Estimates for ideal, clean interfaces

Crystal  Functional  Remark  Work of separation [J/m²]
film of KNbO3 (010) on RbF (100)  surrogate r2SCAN+rVV10  -  0.32
film of CuBSe2 (101) on Rb3AuO (100)  surrogate r2SCAN+rVV10  -  0.86
P63/mmc Mg(10-10) on P-6m2 MoP(10-10)  surrogate r2SCAN+rVV10  -  2.2
Pnma SrY2O4(001) on Fd-3m C(110)  surrogate r2SCAN+rVV10  -  1.58
film of YAg (110) on Lu2WO6 (100)  surrogate r2SCAN+rVV10  this method failed a lab check: work of separation  1.82
film of FeAl6 (001) on MgAu (100)  surrogate r2SCAN+rVV10  -  2.55
film of BaCl2 (100) on Ba2SnO4 (001)  surrogate r2SCAN+rVV10  -  0.27
film of SrGa4 (101) on BaZnF4 (010)  surrogate r2SCAN+rVV10  this method failed a lab check: work of separation  0.88
film of Ta2B (211) on Cu2GeTe3 (010)  surrogate r2SCAN+rVV10  -  2.33
film of Re (0001) on Au2O3 (010)  surrogate r2SCAN+rVV10  this method failed a lab check: work of separation  5.18
Cu (001)/NiGe (011) (MnP type) interface  surrogate r2SCAN+rVV10  this method has passed no lab check, and failed one on pairs that react  2.6
film of hexagonal NbN (10-12) on AlAs (110)  surrogate r2SCAN+rVV10  this method failed a lab check: work of separation  2.98
film of GeSb2Te4 (0001) on BaSe3 (100)  surrogate r2SCAN+rVV10  -  0.34
Y (0001)/AlN (11−20) (wurtzite type) interface  surrogate r2SCAN+rVV10  this method failed its lab check  2.38
film of Ba3As2O8 (01-12) on LaTaO4 (100)  surrogate r2SCAN+rVV10  -  1.43
film of AgAlO2 (10-10) on AlSb (110)  surrogate r2SCAN+rVV10  -  1.33
Sb (0001)/HfGeO4 (001) (scheelite type) interface  surrogate r2SCAN+rVV10  this method failed a lab check: a work of adhesion's change between two substrates  0.29
film of Ta4N5 (001) on TaAs2 (20-1)  surrogate r2SCAN+rVV10  -  1.72
film of LaRu2 (111) on SrSi6N8 (010)  surrogate r2SCAN+rVV10  this method failed a lab check: work of separation  2.18
film of Ca3VN3 (010) on ZrSe2 (0001)  surrogate r2SCAN+rVV10  -  0.89
La(001) on Y2Si2O7(110) (thortveitite structure)  surrogate r2SCAN+rVV10  this method failed a lab check: a work of adhesion's change between two substrates  1.17
film of InAs (110) on RbHoSe2 (10-14)  surrogate r2SCAN+rVV10  -  0.44
film of PbTe (111) on ZnSe (111)A  surrogate r2SCAN+rVV10  -  0.44
film of RbLaS2 (10-14) on RbO (001)  surrogate r2SCAN+rVV10  -  0.22